P$_{2}$SeS$_{2}$ (P2$_{1}$/c), at a temperature of 300 K by ML-r²SCAN+rVV10 → tunnelling contribution as a percentage of thermal conductivity 4.9
silver gold fluoride (AgAuF$_{4}$) (I4/mcm), at a temperature of 300 K by ML-r2SCAN → tunnelling contribution as a percentage of thermal conductivity 20.3
Sc2In4Mo2WO18 (P42/mnm), at 300 K by ML-r2SCAN → tunnelling contribution as a percentage of thermal conductivity 12.9
SrCo$_{2}$(AsO$_{4}$)$_{2}$ (R$\bar{3}$), at a temperature of 300 K by ML-r²SCAN+U → tunnelling contribution as a percentage of thermal conductivity 37.6
GdB2O4Cl (P-1), at 300 K by ML-r2SCAN → tunnelling contribution as a percentage of thermal conductivity 10.6
strontium bismuth oxide (Sr$_{2}$Bi$_{2}$O$_{7}$) (Imma), at a temperature of 300 K by ML-r2SCAN → tunnelling contribution as a percentage of thermal conductivity 20.4
Pb$_{2}$MoO$_{2}$(PO$_{4}$)$_{2}$ (P$\bar{1}$), at a temperature of 300 K by ML-r2SCAN → tunnelling contribution as a percentage of thermal conductivity 37.1
Tl2Ge(IO3)6 (R-3), at 300 K by ML-r2SCAN → tunnelling contribution as a percentage of thermal conductivity 28.6
La$_{2}$GeSe$_{4}$ (Fd$\bar{3}$m), at a temperature of 300 K by ML-r²SCAN+rVV10 → tunnelling contribution as a percentage of thermal conductivity 18.9
NdAsO$_{4}$ (I4$_{1}$/amd), at a temperature of 300 K by ML-r2SCAN → tunnelling contribution as a percentage of thermal conductivity 2.7
sodium niobium telluride (Na$_{5}$NbTe$_{5}$) (C2/c), at a temperature of 300 K by ML-r2SCAN → tunnelling contribution as a percentage of thermal conductivity 28.0
C$_{11}$H$_{16}$NO$_{5}$P (P2$_{1}$), at a temperature of 300 K by ML-r2SCAN → tunnelling contribution as a percentage of thermal conductivity 27.3